None of the values below was calculated or measured; each is a machine-learned estimate of what the named method would yield. Some random noise has been added.

In ML-r2SCAN, the relaxed separation energy per unit area associated with Cd(0001) on polar orthorhombic hafnia-type HfO2(110) with 1.0e15 F atoms per square centimetre between them (remark: not checked against measurements) is 1.9 J/m2.
The work of separation obtained with ML-r2SCAN+rVV10 for a film of In(101) on MoN(0001) (δ-MoN structure) with a sheet density of 1.1e15 S atoms per cm² at the interface (remark: this method has passed no lab check, and failed one on pairs that react) is 1.3 J/m2.
Within ML-HSE06, the pair binding energy for one Mg atom in place of a host Si atom paired with the Re_Si substitutional defect at nearest-neighbour distance in silicon (remark: all defects neutral) comes to 1.0 eV.
Based on ML-r2SCAN, the interface segregation energy (referenced to the dopant inside the semiconductor, negative if the best interface site attracts it) for S at a site normally held by Ge at the interface of ZrGe (FeB type) on Ge(110) (remark: an idealized interface) is estimated at about -2.88 eV.
Density functional theory with ML-r2SCAN puts the relaxed work of separation (impurity left on the energetically preferred surface) for the Pt(001)/X1 oxyorthosilicate-type La2SiO5(100) boundary decorated with 12.4 F atoms per square nanometre (remark: not checked against measurements) at 1.2 J/m2.
The ML-HSE06 prediction for the binding energy (cost of moving the two defects far apart, all species neutral) of one Au atom in an interstitial position in the first coordination shell of the W interstitial in ZrSiO4 (I41/amd) is 3.1 eV.
Our ML-r2SCAN+rVV10 estimate of the work of separation (relaxed separated slabs minus the joined interface, per unit area, with the impurity on its preferred side) for the TiAl(101)/X1 oxyorthosilicate-type La2SiO5(-101) junction incorporating Cl at an areal density of 3.5 nm^-2 (remark: this method failed a lab check: a work of adhesion's change between two substrates) is 0.45 J/m².
ML-r2SCAN | one vanadium atom in an interstitial position where NbRh3 meets Si(001) (remark: an idealized interface) | interfacial dopant segregation energy | -1.99 eV
Within ML-r2SCAN, the interface segregation energy for interstitial S at the interface that Ge(110) forms with Pt (fcc) (remark: an idealized interface) comes to -2.7 eV.
ML-r2SCAN relaxed work of adhesion for Rh(111) on LiTaO3(10-10) (lithium niobate structure) with 2.8e14 atoms/cm² of F trapped beneath the film (remark: not checked against measurements): about 0.90 J/m².
Q: What is the ML-r2SCAN work of separation (relaxed, with the impurity staying on whichever surface gives the lower energy) for an interface holding F at a coverage of 0.19 ML between Ir(001) and LaAlO3(11-20) (rhombohedral perovskite structure) (remark: not checked against measurements)? A: 1.17 J/m².
The value we adopt for the ML-r2SCAN bulk-to-interface segregation energy of the Co_i defect at the interface of Si(001) with an overlayer of amorphous Zr0.7La0.3O1.85 (remark: an idealized interface; a learned potential made the glass) is 0.1 eV.
As for a pair of adjacent defects in rhombohedral LaAlO3 comprising substitutional H on the O site and interstitial Ru, the neutral binding energy (referenced to the two isolated neutral defects, positive if pairing is favoured) with ML-HSE06 comes out at 3.85 eV.
Within ML-HSE06, the pair dissociation energy (energy needed to split the neutral pair into isolated neutral defects) for a single Ni atom replacing Be as a nearest neighbour of Ru at an interstitial site in BeO (P63mc) comes to 2.7 eV.
Applied to the Fe_i defect in the interfacial region of Tl/Si(001) (remark: an idealized interface), ML-r2SCAN gives the segregation energy per atom (most stable interface position minus a position inside the semiconductor) as -0.7 eV.
The entry for the F_i defect at the buried interface of Ni2Ge (Co2Si type)-covered Ge(001) (remark: an idealized interface) records the ML-r2SCAN bulk-to-interface segregation energy as -0.69 eV.
For a pair of adjacent defects in Si (Fd-3m) comprising the W_Si substitutional defect and substitutional Y on the Si site, we find the ML-HSE06 binding energy (cost of moving the two defects far apart, all species neutral) to be 2.29 eV.
